Li<sub>2</sub>BeSiTe<sub>4</sub> in I-42m, at T = 300 K | ML-r2SCAN+rVV10 | lattice thermal conductivity κ<sub>pure</sub> of isotopically pure material 9 W/m·K
ZnGa10O16 in C2 | ML-r2SCAN | lattice contribution to the thermal conductivity at room temperature (directional average, single isotope per element, r2SCAN + BTE) 14 W/m·K
MgWO<sub>4</sub> in Cmcm, at T = 300 K | ML-r2SCAN | lattice thermal conductivity κ<sub>pure</sub> of isotopically pure material 7 W/m·K
FeSnO3F in Amm2, at 300 K | ML-r2SCAN+U | lattice thermal conductivity κ<sub>pure</sub> of isotopically pure material 12 W/m·K
Y<sub>2</sub>Zn<sub>2</sub>TaN<sub>5</sub> in R-3c, at T = 300 K | ML-r2SCAN | lattice thermal conductivity κ<sub>pure</sub> of isotopically pure material 6 W/m·K
C<sub>7</sub>H<sub>8</sub>O<sub>3</sub>S in P2<sub>1</sub>2<sub>1</sub>2<sub>1</sub>, at T = 300 K | ML-r2SCAN+rVV10 | lattice thermal conductivity κ<sub>pure</sub> of isotopically pure material 1.3 W/m·K
BeZnSi<sub>2</sub>Sb<sub>4</sub> in I-4 | ML-r2SCAN | lattice contribution to the thermal conductivity at room temperature (directional average, single isotope per element, r2SCAN + BTE) 37 W/m·K
CdGaSbTe in R3m, at T = 300 K | ML-r2SCAN | lattice thermal conductivity κ<sub>pure</sub> of isotopically pure material 7 W/m·K
NaZnAs in P6<sub>3</sub>/mmc, temperature: 300 | ML-r2SCAN | lattice contribution to the thermal conductivity at room temperature (directional average, single isotope per element, r2SCAN + BTE) 3.2 W/m·K
KEuSc<sub>4</sub>PS<sub>14</sub> in C2 | ML-r2SCAN | lattice contribution to the thermal conductivity at room temperature (directional average, single isotope per element, r2SCAN + BTE) 0.9 W/m·K
AgInSnS4 in I-4, at 300 K | ML-r2SCAN+rVV10 | lattice thermal conductivity κ<sub>pure</sub> of isotopically pure material 2.0 W/m·K
FeMnCr<sub>2</sub>O<sub>6</sub> in R3, at T = 300 K | ML-r2SCAN+U | lattice thermal conductivity κ<sub>pure</sub> of isotopically pure material 19 W/m·K
Cu<sub>4</sub>Sc<sub>4</sub>O<sub>9</sub> in P2<sub>1</sub>/m, at T = 300 K | ML-r2SCAN | lattice thermal conductivity κ<sub>pure</sub> of isotopically pure material 7 W/m·K
Ba<sub>2</sub>As<sub>2</sub>O<sub>5</sub> in P2<sub>1</sub>/c, at T = 300 K | ML-r2SCAN | lattice thermal conductivity κ<sub>pure</sub> of isotopically pure material 1.3 W/m·K
KTiI<sub>3</sub> in P1, at T = 300 K | ML-r2SCAN+rVV10 | lattice thermal conductivity κ<sub>pure</sub> of isotopically pure material 0.5 W/m·K
LiBe2BO4 in I-4, at 300 K | ML-r2SCAN | lattice thermal conductivity κ<sub>pure</sub> of isotopically pure material 84 W/m·K
Ca<sub>2</sub>NbN<sub>3</sub> in Immm, at T = 300 K | ML-r2SCAN | lattice thermal conductivity κ<sub>pure</sub> of isotopically pure material 7 W/m·K
Cu<sub>2</sub>MgZrSe<sub>4</sub> in I-42m, temperature: 300 | ML-r2SCAN+rVV10 | lattice contribution to the thermal conductivity at room temperature (directional average, single isotope per element, r2SCAN + BTE) 2.4 W/m·K
Al<sub>4</sub>SnO<sub>8</sub> in C2/m, at T = 300 K | ML-r2SCAN | lattice thermal conductivity κ<sub>pure</sub> of isotopically pure material 22 W/m·K
SrPtF<sub>6</sub> in R-3 | ML-r2SCAN | lattice contribution to the thermal conductivity at room temperature (directional average, single isotope per element, r2SCAN + BTE) 1.1 W/m·K
C<sub>17</sub>H<sub>14</sub>O<sub>2</sub> in P2<sub>1</sub>/c, temperature: 300 | ML-r2SCAN | lattice contribution to the thermal conductivity at room temperature (directional average, single isotope per element, r2SCAN + BTE) 1.6 W/m·K
MnAl<sub>2</sub>Se<sub>2</sub>S<sub>2</sub> in C2, temperature: 300 | ML-r2SCAN | lattice contribution to the thermal conductivity at room temperature (directional average, single isotope per element, r2SCAN + BTE) 9 W/m·K
Rb<sub>3</sub>BaBiZrTe<sub>3</sub> in P2<sub>1</sub>/c, temperature: 300 | ML-r2SCAN | lattice contribution to the thermal conductivity at room temperature (directional average, single isotope per element, r2SCAN + BTE) 0.27 W/m·K
ZnZr(BO<sub>3</sub>)<sub>2</sub> in R-3, at T = 300 K | ML-r2SCAN+U | lattice thermal conductivity κ<sub>pure</sub> of isotopically pure material 6 W/m·K